Output of a DFT surrogate for materials that may not exist (not calculations):

ML-r2SCAN run on LiZrO(PO₄) (No. 62) finished: isochoric specific heat capacity (298 K) = 0.66 J/g·K
ML-r2SCAN+U run on MoCoGe₂O₆ (No. 15), 300 K finished: median τ of heat-carrying phonons = 15 ps
ML-r2SCAN+U run on I₄Mn₂O₉ (No. 165) finished: maximum sphere-projected spin moment = 3.8 μB
ML-r2SCAN run on LaZr₃C₂ (No. 26) finished: volume-specific absorption cross-section σ_abs/V of a small sphere in H₂O (400–700 nm) = 17 μm²/μm³
ML-r2SCAN+rVV10 run on La₅In₂Sb₆ (No. 55) finished: elastic stiffness constant C12 = 35 GPa
ML-r2SCAN run on Pd₈Sn₂B (No. 71) finished: volume-specific absorption cross-section σ_abs/V of a small sphere in H₂O (400–700 nm) = 21 μm²/μm³
ML-r2SCAN run on Hf₂NiP₂ (No. 194) finished: reflectance at 650 nm = 52 %
ML-r2SCAN run on Ca₆Mg₁₅Tc₃As₉N₇ (No. 225) finished: reflectance at 450 nm = 35 %
ML-r2SCAN run on AgInGa (No. 47) finished: solar absorptance α_s (opaque) = 23 %
ML-r2SCAN run on KBaPS₄ (No. 62) finished: energy offset of the second conduction band from the first = 0.3 eV
ML-r2SCAN run on AgZn₂Au (No. 123) finished: Young's modulus = 68 GPa
ML-r2SCAN run on GeHg (No. 221) finished: reflectance at 550 nm = 67 %